Estimates, from a fitted model

Columns: ML-estimated shear wave velocity [km/s]; ML-estimated total thermal conductivity [W/(cm K)]; ML-estimated formation enthalpy [eV/atom]; ML-estimated Debye temperature θ_D [kelvin]; ML-estimated point of fusion [kelvin]
Pd$_{0.9}$Mo$_{0.1}$ | 2.26 0.258 -0.07 300 1584
AsNa$_{2}$RbSe$_{4}$ | 1.39 0.0078 -0.86 160 806
AlGeTe3 | 1.72 0.0105 -0.34 190 905
Zr$_{1.12}$Ir$_{0.98}$O$_{0.27}$Sb$_{0.63}$ | 2.58 0.0497 -1.28 280 2148
Ga$_{0.2}$Ge$_{0.8}$Cu$_{2}$Se$_{3}$ | 2.08 0.0166 -0.33 250 1017
Ba$_{0.42}$Ni$_{4}$Sb$_{8.77}$Sn$_{3.23}$ | 2.39 0.157 -0.27 260 1046
Ti2SiC | 5.3 0.381 -0.85 710 2329
BaBr$_{7}$Ta | 1.20 0.0052 -1.57 120 789
Mg$_{2}$Si$_{0.4268}$Ge$_{0.0132}$Sn$_{0.55}$Bi$_{0.01}$ | 3.54 0.0349 -0.25 420 1163
W$_{0.94}$Mo$_{0.06}$C$_{1.007}$ | 4.43 0.96 -0.22 660 3286
GdAgZn$_{0.85}$Hg$_{0.15}$P$_{2}$ | 2.46 0.0156 -0.76 280 1394
As$_{4}$EuFe$_{4}$Na | 2.29 0.0222 -0.49 260 1335
Al$_{2}$Cs$_{4}$F$_{13}$Rb$_{3}$ | 1.91 0.0077 -3.43 230 1031
GeO (germanium monoxide) (Fm$\bar{3}$m) | 2.76 0.064 -1.33 380 1030
CaLu$_{2}$Se$_{4}$ | 2.09 0.0209 -2.09 220 1850
Cl$_{3}$Cs$_{2}$Na | 1.65 0.0063 -2.24 180 816
Zr1.02Nb0.1Rh0.98Sb0.9 | 2.76 0.076 -1.01 330 1916
NdSbIr | 2.03 0.059 -0.95 230 1918
P$_{0.96}$Al$_{0.04}$ | 3.15 0.084 -0.07 360 866
ZnP | 3.23 0.0311 -0.30 380 1174
Ge0.87Mn0.05Sb0.076Bi0.004Te | 1.83 0.0115 -0.20 200 805
Ni$_{4}$Sb$_{9.6}$Sn$_{2.4}$ | 2.32 0.182 -0.21 240 940
GePdTe$_{3}$ | 1.49 0.0179 -0.23 170 896
AlS$_{0.1}$N$_{0.9}$ | 5.9 0.190 -1.62 840 2503